ML-DFT-r2SCAN predicts that Ca6Nb4Sb9Pd8 in Pmmn has a light transmittance τ_v of a 10 nm layer of 26.2 %. ML-r²SCAN+rVV10 gives Al2SbP3Rh3 in C2 a light transmittance τ_v of a 10 nm layer of 28.0 %. ML-r²SCAN+rVV10 predicts that Bi2Ga6In4Sb3Te6Se4 in P-3m1 has a light transmittance τ_v of a 10 nm layer of 41.4 %. ML-DFT-r2SCAN gives TaZr2Sb2 in P4/mbm a light transmittance τ_v of a 10 nm layer of 26.6 %. ML-DFT-r2SCAN predicts that Au5Ga2Ge2 in C2/m has a light transmittance τ_v of a 10 nm layer of 19.2 %. ML-DFT-r2SCAN gives Nb2TaIr in P4/mmm a light transmittance τ_v of a 10 nm layer of 13.8 %. ML-DFT-r2SCAN predicts that Sr5W2 in P4/mbm has a light transmittance τ_v of a 10 nm layer of 42.9 %. ML-DFT-r2SCAN gives AlZnCoNb in F-43m a light transmittance τ_v of a 10 nm layer of 19.3 %. ML-DFT-r2SCAN predicts that NaTiIn8Ga in Pmc21 has a light transmittance τ_v of a 10 nm layer of 13.4 %. ML-DFT-r2SCAN predicts that Ga9Ag2Er3 in Immm has a light transmittance τ_v of a 10 nm layer of 14.6 %. ML-DFT-r2SCAN predicts that Al4NbTi5 in P4/mmm has a light transmittance τ_v of a 10 nm layer of 20.2 %. ML-DFT-r2SCAN gives Pd9Zr2Y in P4/mmm a light transmittance τ_v of a 10 nm layer of 9.7 %. ML-DFT-r2SCAN predicts that BaB4In2Al in R-3m has a light transmittance τ_v of a 10 nm layer of 26.2 %. ML-DFT-r2SCAN gives ThCaSc2N in P4/mmm a light transmittance τ_v of a 10 nm layer of 32.4 %. ML-DFT-r2SCAN predicts that Sc2PSe in R-3m has a light transmittance τ_v of a 10 nm layer of 54.5 %. ML-DFT-r2SCAN gives Ta3TiLa4B8 in R-3m a light transmittance τ_v of a 10 nm layer of 23.3 %.